Surrogate-model predictions

Q: What does ML-predicted HSE06 give for a pair made of P at the Hf position and Ba at the Hf position (PHf–BaHf) in monoclinic hafnium oxide (P2₁/c, #14) (remark: shallow levels aren't counted)?
A: The charge-state transition level (1-/1+) referenced to the VBM is 1.57 eV.